## cubic MgPd(110)/tetragonal TbPO₄(100) stack
ML-r2SCAN+rVV10 with HSE06 band edges results
remark: this method failed a lab check; 4f levels left out
electron injection barrier: 2.96 eV